These calculated values have been blurred a little, so none is exact.

The approximate r2SCAN+rVV10 with HSE06 band edges result for the CBO (top layer − the bottom layer) of BiBrTe on In2Se3-tet is about -0.7 eV.
The predicted CBO (top layer − the bottom layer) for PtSeS/WSSe bilayer, using approximate r2SCAN+rVV10 with HSE06 band edges, is -0.94 eV.
What does approximate r2SCAN+rVV10 with HSE06 band edges give for the CBO (top layer − the bottom layer) of PbI2 on GaSe? -0.59 eV.
For reference, the approximate r2SCAN+rVV10 with HSE06 band edges CBO (top layer − the bottom layer) for BiOCl/Bi2Te2Se bilayer is about -0.02 eV.
We consider WSTe/PtS2 bilayer (remark: unreliable, as it has next to no gap), for which the approximate r2SCAN+rVV10 with HSE06 band edges CBO (top layer − the bottom layer) is 1.07 eV.
The predicted CBO (top layer − the bottom layer) for HfSeS on Mo0.25W0.75Te2 (remark: unreliable, as it has next to no gap), using approximate r2SCAN+rVV10 with HSE06 band edges, is -0.73 eV.
